Compound, Symmetry, Theory, Remark, Result
β-Al0.5In0.25Ga1.25O3/β-In0.25Al0.75GaO3 heterojunction on a (010) β-Ga2O3 substrate, -, an ML model of a dielectric-dependent hybrid+SOC, this method failed a lab check, E_c(β-Al0.75In0.25GaO3) - E_c(β-Al0.5In0.25Ga1.25O3) 0.29 eV
NbMoTe4, P2/m, ML-r2SCAN meta-GGA, -, elastic shear modulus 18.5 GPa
orthorhombic Ca2CdSb2, Cmc2_1, ML-r2SCAN+rVV10, without LO-TO splitting, highest-frequency Γ mode without LO–TO splitting 217 cm⁻¹
NaMgAs (101) [P4/nmm] grown on MoS2 (0001) [R3m], -, ML-r2SCAN+rVV10 with HSE06 band edges, -, E_v(NaMgAs) - E_v(MoS2) 0.87 eV